At the ML-r2SCAN meta-GGA level, Ga and Nb on each other's sites in Nb2GaC [P63/mmc] (charge: 0) shows a formation energy of a close antisite pair of 3.9 eV.

According to ML-r2SCAN meta-GGA, the (2 1 0) facet of CuIrRuSi [P4/nmm, #129] has a work function φ of 4.8 eV.

According to ML-r2SCAN meta-GGA, the (112̄0) facet of AsLu₃Mg₂O₆ [R3̄c, #167] has an IP of 3.4 eV.

At the ML-r2SCAN meta-GGA level, the (112̄6) facet of HgO₃Zn₂ [R3̄m, #166] shows an E_surf of 0.7 J m⁻².